Calculated results with some random noise added

approximate hybrid DFT (HSE06) predicts that a fluorine–titanium defect pair (F$_\text{i}$–Ti$_\text{Hf}$) in monoclinic HfO$_2$ (P2$_1$/c) (remark: Ti_Hf–F_i can rearrange into a lower defect; F_i can rearrange into a lower defect) has a binding energy (positive if they attract) (Ti_Hf(-2) + F_i(-1) → Ti_Hf–F_i(-3)) of -0.01 eV.
approximate hybrid DFT (HSE06) gives a fluorine–carbon defect pair (F$_\text{O}$–C$_\text{O}$) in α-Al$_2$O$_3$ (R$\bar{3}$c) a binding energy (positive if they attract) (C_O(-1) + F_O(+1) → C_O–F_O(0)) of 1.06 eV.